amorphous HfSiO4 covered by crystalline W3MoN4 by ML-DFT (r2SCAN) (remark: a learned potential made the glass) => unrelaxed work of separation 0.9 J/m²
amorphous ZrO2 covered by La3W by ML-DFT (r2SCAN) (remark: a learned potential made the glass; this method failed a lab check) => effective work function 3.6 eV
Sm2Rh15Ga2 [R-3m], (11-20) surface by ML-RPBE => adsorption energy of H by RPBE -0.7 eV
orthorhombic CaF5Sc [Amm2] by ML-DFT (r2SCAN) (remark: without LO-TO splitting) => top optical phonon 538 cm-1
La4Pd12Ge [Im-3m] by ML-DFT (r2SCAN) => plasma frequency 3.1 eV
CuCr2S4 [P2/m], (11-2) surface by ML-DFT (r2SCAN) => work function 5.6 eV
tetragonal H5PdRb3 [P4/mbm], Ga in an interstitial position by ML-hybrid DFT (HSE06) (remark: further charges may be stable) => transition level above valence band (+1/0) 2.8 eV
Sr0.5Ca0.5SnO3/KTaO3 on BaHf0.25Ti0.75O3(001) by an ML model of a dielectric-dependent hybrid+SOC (remark: this method failed a lab check) => electron barrier from the first layer into the second -0.2 eV
crystalline TaVN2 on amorphous ZrO2 by ML-DFT (r2SCAN) (remark: a learned potential made the glass) => unrelaxed work of separation 2.5 J/m²
monoclinic CrNbO5 [C2] by ML-r²SCAN+U => shear modulus 42 GPa
tetragonal HoSiTi [P4/nmm], neutral Ti vacancy, Ti-rich by ML-DFT (r2SCAN) => defect formation energy 2.7 eV
cubic NZr3 [Im-3] by ML-DFT (r2SCAN) => phonon-limited resistivity at 300 K 112 μΩ cm
rhombohedral S4Sb3TaY8 [R-3m] by ML-DFT (r2SCAN) => energy of formation -1.6 eV/atom
Sc2RhSe [P63/mmc], neutral Se vacancy, Se-rich by ML-DFT (r2SCAN) => defect formation energy 4.0 eV
rhombohedral Al3CrSe6 [R3] by ML-DFT (r2SCAN) => predicted band gap 1.3 eV
Im-3m Cr(110) on F-43m AlAs(110) by ML-r²SCAN+rVV10 (remark: this method failed a lab check) => work of separation 2.7 J/m²